Surrogate-model predictions

estimated r2SCAN+rVV10 gives Fm-3m Rh(111) on Pm-3m KZnF3(100) (remark: this method failed a lab check: work of separation) an ideal work of separation (W_sep) of 1.05 J/m².
estimated r2SCAN+rVV10 gives orthorhombic YGe3(010)/rhombohedral CuRhO2(01-12) (remark: this method failed a lab check: work of separation) an ideal work of separation (W_sep) of 3.25 J/m².